# Approximate values from a learned model for materials that may not exist

ML-r2SCAN+rVV10 run on orthorhombic SnS (100) on orthorhombic Sb2Se3 (100) (remark: this method failed a lab check) finished: separation work = 0.29 J/m2
ML-r2SCAN+rVV10 run on rhombohedral Pt3Te4 (0001) on cubic RbMnF3 (100) (remark: this method failed a lab check) finished: separation work = 0.45 J/m2